Neural-network predictions for possibly hypothetical materials (not first-principles results).

We ran ML-r2SCAN+rVV10 on the (100) surface of Sr2MgAsP (Cmc21) (from the bulk band edges) and found that its valence band maximum below the vacuum level is 3.92 eV.